Calculated results with some random noise added

| Formula | Symmetry | Case | Theory | Remark | Distance of the +3/+1 level below the conduction band [eV] |
|---|---|---|---|---|---|
| alpha-quartz SiO2 | P3221 | nearest-neighbor pair of a H atom at an interstitial site and a vacant O site | approximate HSE06 | v_O–H_i(+3) is lower with its parts further apart; v_O–H_i(+3) may not be converged | 6.7 |